Task: estimate the ML-r2SCAN with HSE06 band edges result for an YGa contact to H-terminated diamond(001) (remark: this method failed a lab check).
Answer: Ec − EF at the interface 3.46 eV

Task: estimate the ML-r2SCAN with HSE06 band edges result for a ReB₂ contact to AlGaN₂(10-10) (remark: this method failed a lab check).
Answer: Ec − EF at the interface 1.47 eV

Q: What does ML-r2SCAN with HSE06 band edges give for a TaPd₂ contact to 6H-SiC(0001) (remark: this method failed a lab check)?
A: The Ec − EF at the interface is 1.18 eV.

Q: What does ML-r2SCAN with HSE06 band edges give for a TiS contact to AlN(0001) (remark: this method failed a lab check)?
A: The Ec − EF at the interface is 1.63 eV.

Q: What does ML-r2SCAN with HSE06 band edges give for CrP2 on InAs(110) (remark: this method failed a lab check)?
A: The Ec − EF at the interface is -0.44 eV.

Task: estimate the ML-r2SCAN with HSE06 band edges result for NiAl on 4H-SiC(0001) (remark: this method failed a lab check).
Answer: Ec − EF at the interface 1.30 eV

Q: What does ML-r2SCAN with HSE06 band edges give for a Ni₄B₃ contact to Cd₂SeTe(110) (remark: this method failed a lab check)?
A: The Ec − EF at the interface is -0.18 eV.

Task: estimate the ML-r2SCAN with HSE06 band edges result for a MoB contact to GaN(10-10) (remark: this method failed a lab check).
Answer: Ec − EF at the interface 0.93 eV

Q: What does ML-r2SCAN with HSE06 band edges give for PtSn4 on InAs(001) (remark: this method failed a lab check)?
A: The Ec − EF at the interface is -0.37 eV.

Q: What does ML-r2SCAN with HSE06 band edges give for AgZn on Si(110) (remark: this method failed a lab check)?
A: The Ec − EF at the interface is 0.69 eV.

Q: What does ML-r2SCAN with HSE06 band edges give for a Pd contact to AlN(000-1) (remark: this method failed a lab check)?
A: The Ec − EF at the interface is 3.70 eV.

Task: estimate the ML-r2SCAN with HSE06 band edges result for a Pt₂Ge contact to c-BN(001) (remark: this method failed a lab check).
Answer: Ec − EF at the interface 3.34 eV

Task: estimate the ML-r2SCAN with HSE06 band edges result for a ZrRuSi contact to ZnO(000-1) (remark: this method failed a lab check).
Answer: Ec − EF at the interface 0.27 eV

Q: What does ML-r2SCAN with HSE06 band edges give for an Ag₃In contact to AlSb(110) (remark: this method failed a lab check)?
A: The Ec − EF at the interface is 1.08 eV.

Task: estimate the ML-r2SCAN with HSE06 band edges result for NbAu2 on Cd2SeTe(001) (remark: this method failed a lab check).
Answer: Ec − EF at the interface 0.10 eV

Q: What does ML-r2SCAN with HSE06 band edges give for HfRh3 on GaAs(001) (remark: this method failed a lab check)?
A: The Ec − EF at the interface is 0.60 eV.

Q: What does ML-r2SCAN with HSE06 band edges give for a WSi₂ contact to N-terminated diamond(001) (remark: this method failed a lab check)?
A: The Ec − EF at the interface is 3.20 eV.

Task: estimate the ML-r2SCAN with HSE06 band edges result for TaIr3 on AlN(000-1) (remark: this method failed a lab check).
Answer: Ec − EF at the interface 2.40 eV

Task: estimate the ML-r2SCAN with HSE06 band edges result for an Ir₂Si contact to AlAs(001) (remark: this method failed a lab check).
Answer: Ec − EF at the interface 0.93 eV

Q: What does ML-r2SCAN with HSE06 band edges give for a TiRh₃ contact to 6H-SiC(0001) (remark: this method failed a lab check)?
A: The Ec − EF at the interface is 1.32 eV.

Task: estimate the ML-r2SCAN with HSE06 band edges result for ZrVSi on diamond(110) (remark: this method failed a lab check).
Answer: Ec − EF at the interface 4.30 eV

Q: What does ML-r2SCAN with HSE06 band edges give for a La₃Se₄ contact to AlGaN₂(10-10) (remark: this method failed a lab check)?
A: The Ec − EF at the interface is 1.45 eV.

Q: What does ML-r2SCAN with HSE06 band edges give for SrSi on AlGaN2(0001) (remark: this method failed a lab check)?
A: The Ec − EF at the interface is 0.57 eV.

Q: What does ML-r2SCAN with HSE06 band edges give for a Ni₃Si contact to CdTe(001) (remark: this method failed a lab check)?
A: The Ec − EF at the interface is 0.46 eV.